Learned estimates of DFT results for materials that may not exist.

With ML-r2SCAN with HSE06's shift, we obtain for a-Si₀.₇₆Ge₀.₂₄O₀.₃₆₄N₁.₀₉₁ (remark: a learned potential made the glass; this method failed a lab check) a predicted Tauc gap of 4.2 eV.
With ML-r2SCAN+rVV10 with HSE06 band edges, we obtain for a tellurium-on-barium antisite (Te(Ba)) in Mg₃BaTe₄ (space group Pmn2₁, orthorhombic) (in the growth limit that most favours this defect) (remark: further charges may be stable) a formation energy with Fermi level in mid gap of 1.1 eV.
With ML-r2SCAN with HSE06 band edges, we obtain for a vacant oxygen site (Va(O)) in Sr₃ZnRu₂O₉ (space group P3̄m1, trigonal) (remark: further charges may be stable) a transition level above valence band (+1/0) of 2.0 eV.
With ML-HSE06, we obtain for InCrF₃ (space group P1̄, triclinic) a predicted band gap of 1.5 eV.
With ML-r2SCAN with HSE06's shift, we obtain for a-In₃₀As₄B₆₆ (remark: a learned potential made the glass; this method failed a lab check) a predicted Tauc gap of 1.9 eV.
With ML-r2SCAN+rVV10 with HSE06 band edges, we obtain for Ag(110) [Fm3̄m] on top of SrCaSi(100) [Pnma] (remark: this method failed a lab check) an electron barrier of 0.4 eV.
With ML-HSE06 with spin–orbit coupling, we obtain for the InAs₁₋ₓPₓ (x = 0.625)/CdₓMg₁₋ₓSe (x = 0.8125) interface, strained to ZnTe (001) (remark: this method failed a lab check) an electron barrier from the first layer into the second of 0.2 eV.
With ML-r2SCAN, we obtain for a neutral vacant nickel site (Va(Ni)) in NiAs (space group P2₁2₁2₁, orthorhombic) (under nickel-rich conditions) a formation energy of 0.9 eV.
With ML-HSE06, we obtain for a germanium-on-barium antisite (Ge(Ba)) in Ba₃Ge₄TeSe₃ (space group Pnnm, orthorhombic) (remark: further charges may be stable) a transition level above valence band (0/-1) of 1.3 eV.
With ML-r2SCAN+rVV10 with HSE06 band edges, we obtain for Ag on Hg's site in CdHg2Se3 (space group Imm2) (remark: further charges may be stable) a transition level above valence band (0/-1) of 0.0 eV.
With ML-HSE06, we obtain for Zn26H24Cl6Ga2P2 (space group P-1) a predicted band gap of 1.5 eV.
With ML-r2SCAN, we obtain for V2FeCoSn4 (space group P-3m1) a formation energy of 0.0 eV per atom.
Calculations on the Pb(111)–CaTiO₃(100) interface with ML-r2SCAN+rVV10 (remark: this method failed a lab check) yield a work of separation of 0.5 J/m².
Calculations on the (100) facet of LaAsS (space group Pnma, orthorhombic) with ML-r2SCAN yield an ionization potential of 5.0 eV.
With ML-r2SCAN+rVV10, we obtain for Sb₄TeSe₅ (space group P2₁/m, monoclinic) a hole mass of 0.5 m_e.
With ML-r2SCAN+rVV10, we obtain for the (112̄6) facet of Cs₃In₅Si₄O₁₄ (space group P6̄m2, hexagonal) an ionization potential of 4.4 eV.
With ML-evGW0, we obtain for (AsH₄)O·3HF (space group R3, rhombohedral) a predicted band gap of 9.0 eV.
Calculations on selenium vacancy hopping in monoclinic Co₃Se₄ (path: the easiest) with ML-r2SCAN+rVV10 on a learned potential's paths yield a migration barrier of 1.6 eV.
With ML-r2SCAN, we obtain for a dilute Sc solute in Au (space group Fm-3m) a heat of solution from its element of -2.5 eV.
Calculations on the interface between ZrB₁₂ and Si(100), with interfacial Ca with ML-r2SCAN yield an interface energy of 0.9 J/m².
Calculations on the Bi–Sn exchange defect in Bi₁₂SnO₂₀ (space group I23, cubic) (charge: 0) with ML-r2SCAN yield an energy to exchange two nearby atoms of 1.1 eV.
Calculations on the (101̄2) facet of Sr₃Sn₂GeTe₆ (space group P3̄m1, trigonal) with ML-r2SCAN+rVV10 yield an ionization potential of 4.2 eV.
Calculations on I-4 Ti3Ge(100) on Pnma Ni2Si(001) with ML-r2SCAN+rVV10 (remark: this method failed a lab check) yield a work of separation of 4.2 J/m².
Calculations on the (131) surface of MgHf5N6 (space group C2/m) with an ML model of the study of adsorption in HSE06 (starting from r2SCAN's structures) yield an adsorption energy of O by HSE06 of -1.1 eV.
With ML-r2SCAN, we obtain for the (010) surface of Ba5Sr4In4 (space group Cm) a surface energy of 0.5 J/m².
With ML-r2SCAN+rVV10 with HSE06 band edges, we obtain for SrSnO₃(001) [Pnma]/Al₂O₃(100) [C2/m] a valence offset (film less substrate) of -0.5 eV.
Calculations on Tm₃Ag₃Sb₄ (space group I4̄3d, cubic) with ML-r2SCAN yield a static dielectric constant of 36.
With ML-r2SCAN, we obtain for Ti₈NbVN₉ (space group Fm3̄m, cubic) a predicted band gap of 0.0 eV.
With ML-r2SCAN+rVV10, we obtain for the (101) facet of LaYIn₂Se₄ (space group P2/m, monoclinic) an ionization potential of 4.3 eV.
Calculations on YAuBN (space group P4/nmm, tetragonal) with ML-r2SCAN yield a bulk modulus of 158 GPa.
With ML-HSE06 with spin–orbit coupling, we obtain for the In₀.₇₅Al₀.₂₅As₀.₁₂₅Sb₀.₈₇₅/In₀.₂₅Al₀.₇₅As₀.₇₅P₀.₂₅ interface, strained to CdTe (110) (remark: this method failed a lab check) an electron barrier from the first layer into the second of -0.3 eV.
With ML-HSE06 with spin–orbit coupling, we obtain for the InₓAl₁₋ₓAs (x = 0.5625)/MgSe interface, strained to InP (001) (remark: this method failed a lab check) an electron barrier from the first layer into the second of 0.5 eV.